Rough figures, taken from calculations and perturbed at random.

[approximate DFT-r2SCAN] The ε(2-/3-) − Ev for the C_Si–V_N pair in beta-Si3N4 (remark: C_Si–v_N(-3) can rearrange into a lower defect; C_Si–v_N can rearrange into a lower defect) is about 4.22 eV.
For the La_Hf–Y_Zr pair in HfZrO4 (#7, modeled as an ordered alloy) (remark: the host may rearrange around La_Hf–Y_Zr(+1)), we find the approximate PBE0 ε(+/0) − Ev to be 0.71 eV.
Based on approximate PBE0, the ε(+/0) − Ev for Sr on Hf's site next to Zr on Hf's site in HfO2 (Pca21) (remark: the host may rearrange around Sr_Hf–Zr_Hf(+1)) is estimated at 1.74 eV.
The approximate PBE0 result for the ε(0/2-) − Ev of the Si_Hf–O_i pair in ferroelectric orthorhombic HfO2 is 3.06 eV.
We report the approximate DFT-r2SCAN ε(+/0) − Ev for B on C's site next to B on Si's site in 4H-SiC (P63mc) (remark: at or just beyond a band edge in HSE06) as about 0.4 eV.
The short answer is that the approximate PBE0 ε(4+/3+) − Ev for N on O's site next to S on O's site in wurtzite ZnO (P63mc) (remark: N_O–S_O(+4) may not be converged; N_O–S_O can rearrange into a lower defect) is 0.88 eV.
According to approximate DFT-HSE06, the ε(2+/+) − Ev for the point defect As_In in zinc-blende InP equals about 0.71 eV.
Turning to the N_O–P_Si pair in HfSiO4 (#141), the approximate PBE0 ε(+/0) − Ev amounts to about 1.99 eV.
The approximate DFT-HSE06 result for the ε(0/-) − Ev of the F_O–La_Hf pair in HfZrO4 (#7, modeled as an ordered alloy) is about 5.06 eV.
This section concerns P on Si's site next to a vacancy of Si in zinc-blende SiGe (F-43m, an ordered alloy) (remark: P_Si–v_Si(+1) can rearrange into a lower defect; P_Si–v_Si can rearrange into a lower defect), whose ε(+/0) − Ev in approximate DFT-r2SCAN is -0.37 eV.
In the approximate DFT-HSE06 description of the N_O–Ta_Hf pair in HfZrO4 (#7, modeled as an ordered alloy), the ε(3+/2+) − Ev is about 1.3 eV.
According to approximate DFT-HSE06, the ε(2+/0) − Ev for the F_N–F_N pair in α-GaN equals about 2.99 eV.
